Surrogate-model predictions

With ML-HSE06 hybrid DFT, we obtain for the Ti-Na pair (Ti_Hf–Na_i) in monoclinic HfO2 (remark: shallow levels aren't counted) an E(2+/+) - E_VBM of 0.23 eV.